Estimated by a model fitted to DFT

diamond cubic silicon, (Cr$_\text{i}$ + N$_\text{Si}$) complex | ML-estimated HSE06 (remark: shallow levels aren't counted) | (+1/0) thermodynamic transition level above the valence band edge: 0.23 eV